ML estimates for possibly hypothetical materials (not calculations).

Ni3PdSi4 (P21/m) was studied in ML-r²SCAN, where its α_V/3 at 300 K equals 9.9 ppm/K.
Within ML-r2SCAN, quasi-harmonic to first order, MgZr3 (Fm-3m) is found to have a direction-averaged linear expansion coefficient α_L(300 K) computed with the r2SCAN functional of 8.8 ppm/K.
Within ML-r²SCAN, CaMn9CdO2F18 (P42nm) is found to have an α_V/3 at 300 K of 10.4 ppm/K.
Li3LaTaO10 (C2/c) was studied in ML-r²SCAN, where its α_V/3 at 300 K equals 15.6 ppm/K.
Within ML-r2SCAN, quasi-harmonic to first order, Sr3SnO5 (P21) is found to have a direction-averaged linear expansion coefficient α_L(300 K) computed with the r2SCAN functional of 10.9 ppm/K.
Within ML-r2SCAN, quasi-harmonic to first order, BaSrVInO6 (Pm) is found to have a direction-averaged linear expansion coefficient α_L(300 K) computed with the r2SCAN functional of 11.0 ppm/K.
Within ML-r2SCAN, quasi-harmonic to first order, Ag2BiCuAl4O12 (P-1) is found to have a direction-averaged linear expansion coefficient α_L(300 K) computed with the r2SCAN functional of 6.8 ppm/K.
Within ML-r²SCAN, Tl2Ti2O5 (C2/m) is found to have an α_V/3 at 300 K of 11.0 ppm/K.
V2Re2Al3 (I4/mmm) was studied in ML-r2SCAN, quasi-harmonic to first order, where its direction-averaged linear expansion coefficient α_L(300 K) computed with the r2SCAN functional equals 7.3 ppm/K.
YBO3 (yttrium orthoborate) (P63/m) was studied in ML-r2SCAN, quasi-harmonic to first order, where its direction-averaged linear expansion coefficient α_L(300 K) computed with the r2SCAN functional equals 4.3 ppm/K.
NbAuGa2 (P4/mmm) was studied in ML-r2SCAN, quasi-harmonic to first order, where its direction-averaged linear expansion coefficient α_L(300 K) computed with the r2SCAN functional equals 12.5 ppm/K.
RuSSe (P213) was studied in ML-r2SCAN+rVV10, quasi-harmonic to first order, where its direction-averaged linear expansion coefficient α_L(300 K) computed with the r2SCAN functional equals 6.9 ppm/K.
NaGeP (P63mc) was studied in ML-r2SCAN+rVV10, quasi-harmonic to first order, where its direction-averaged linear expansion coefficient α_L(300 K) computed with the r2SCAN functional equals 15.7 ppm/K.
Within ML-r²SCAN, SmNbSi (C2/m) is found to have an α_V/3 at 300 K of 8.1 ppm/K.
BaRhSi (P4/nmm) was studied in ML-r²SCAN, where its α_V/3 at 300 K equals 13.5 ppm/K.
Within ML-r²SCAN, Mg8PdPt7O24 (Pmc21) is found to have an α_V/3 at 300 K of 6.4 ppm/K.
Within ML-r2SCAN, quasi-harmonic to first order, LaVO4 (lanthanum orthovanadate) (C2/c) is found to have a direction-averaged linear expansion coefficient α_L(300 K) computed with the r2SCAN functional of 9.4 ppm/K.
Within ML-r²SCAN, Sr5Nb4O15 (P-3m1) is found to have an α_V/3 at 300 K of 13.2 ppm/K.
Within ML-r²SCAN, ordered CuAs0.875Sb0.125 (F-43m) is found to have an α_V/3 at 300 K of 13.9 ppm/K.
Within ML-r²SCAN, TiSe (Pnma) is found to have an α_V/3 at 300 K of 11.4 ppm/K.
Zr6Co7Zn16 (Fm-3m) was studied in ML-r²SCAN, where its α_V/3 at 300 K equals 12.7 ppm/K.
Li2MgO2 (P42/nmc) was studied in ML-r2SCAN, quasi-harmonic to first order, where its direction-averaged linear expansion coefficient α_L(300 K) computed with the r2SCAN functional equals 14.4 ppm/K.
Ta2Nb2BiB5 (P-4n2) was studied in ML-r2SCAN, quasi-harmonic to first order, where its direction-averaged linear expansion coefficient α_L(300 K) computed with the r2SCAN functional equals 6.5 ppm/K.
Mn2AlGa7Co4Ni4 (P4/mmm) was studied in ML-r2SCAN, quasi-harmonic to first order, where its direction-averaged linear expansion coefficient α_L(300 K) computed with the r2SCAN functional equals 13.4 ppm/K.
Within ML-r2SCAN+rVV10, AsS (arsenic(II) sulfide) (P63/mmc) is found to have an α_V/3 at 300 K of 20.9 ppm/K.
Sc2Cu17 (R-3m) was studied in ML-r2SCAN, quasi-harmonic to first order, where its direction-averaged linear expansion coefficient α_L(300 K) computed with the r2SCAN functional equals 14.6 ppm/K.
Li9Al2Cd6Cu2Si7As11 (P21) was studied in ML-r²SCAN, where its α_V/3 at 300 K equals 14.3 ppm/K.
Sb2S2Se (R-3m) was studied in ML-r2SCAN+rVV10, where its α_V/3 at 300 K equals 19.2 ppm/K.
ordered Cd0.5Zn0.5In2O4 (R3m) was studied in ML-r²SCAN, where its α_V/3 at 300 K equals 6.3 ppm/K.
Within ML-r²SCAN, CaBe(PO4)(OH) (P21/c) is found to have an α_V/3 at 300 K of 9.9 ppm/K.
Within ML-r²SCAN, CrHg (I41/amd) is found to have an α_V/3 at 300 K of 21.7 ppm/K.
Fe2BeC2 (I4/mmm) was studied in ML-r2SCAN, quasi-harmonic to first order, where its direction-averaged linear expansion coefficient α_L(300 K) computed with the r2SCAN functional equals 6.8 ppm/K.